Surrogate-model predictions

Q: What does ML-r²SCAN give for C_i migration in zinc-blende indium phosphide (space group No. 216) (q=-2)?
A: The migration barrier is 1.24 eV.

Q: What does ML-predicted HSE06 give for Cr_i migration in bixbyite indium oxide (space group No. 206) (q=+2)?
A: The migration barrier is 1.13 eV.

Task: estimate the ML-estimated r²SCAN result for Pt_i migration in rhombohedral lanthanum aluminate (space group No. 167) (q=0).
Answer: migration barrier 1.49 eV

Q: What does ML-predicted HSE06 give for the W–vacancy pair moving on the Sc sublattice in bixbyite scandium oxide (space group No. 206) (q=-2)?
A: The migration barrier is 3.26 eV.

Q: What does ML-predicted r²SCAN give for the S–vacancy pair moving on the O sublattice in bixbyite yttrium oxide (space group No. 206) (q=0)?
A: The migration barrier is 2.79 eV.

Q: What does ML-estimated r²SCAN give for In migration by the interstitial mechanism in SiC (space group P63mc) (4H, charge +1)?
A: The migration barrier is 2.21 eV.

Task: estimate the surrogate HSE06 result for Ta_i migration in zircon-type ZrSiO4 (space group No. 141) (q=+3).
Answer: migration barrier 0.64 eV

Q: What does ML-predicted r²SCAN give for Fe migration by the interstitial mechanism in GeO2 (space group P3121) (α-quartz, charge 0)?
A: The migration barrier is 0.4 eV.